Estimated by a model fitted to DFT

formula; theory; remark; W_sep [J/m^2]
film of Ac2O3(01-11) on Rb2HgO2(101); estimated r2SCAN+rVV10; -; 0.89
P63mc BeO(11-20) on Fm-3m BaF2(110); estimated r2SCAN+rVV10; -; 0.63
film of V5Si3(110) on Nb2B3(010); estimated r2SCAN+rVV10; -; 5.16
film of Ni2B(110) on CaMg2Bi2(0001); estimated r2SCAN+rVV10; this method failed a lab check: work of separation; 2.59
film of Mo(111) on CoAl(110); estimated r2SCAN+rVV10; -; 4.2
film of Co2MnSi(110) on K2SnCl6(110); estimated r2SCAN+rVV10; this method failed a lab check: work of separation; 1.09